crystal  theory  γ_int [J/m²]
Fe3Si on top of GaAs(100)  ML-r²SCAN  2.12
NiSi2 on top of GaN(000-1)  ML-r²SCAN  1.21
Rh3Se8 on top of O-terminated diamond(111)  ML-r²SCAN  -1.46
TaPd2 on InAs(001)  ML-r²SCAN  0.64
MgEr on top of c-BN(001)  ML-r²SCAN  1.82
NbNi3 on top of ZnO(10-10)  ML-r²SCAN  1.14
Ti3AlC2 on ZnO(10-10)  ML-r²SCAN  -3.43
Co on top of c-BN(110)  ML-r²SCAN  4.53
MgAg on top of diamond(100)  ML-r²SCAN  4.21
ZrC on top of diamond(110)  ML-r²SCAN  4.44
Er3Si5 on top of InAs(110)  ML-r²SCAN  -0.04
Nb3Te on top of c-BN(001)  ML-r²SCAN  3.52